ML-r²SCAN+rVV10 gives TiSi (210) [Pnma] on W (110) [Im-3m] (remark: this method failed a lab check) an ideal work of separation of 4.39 J m-2.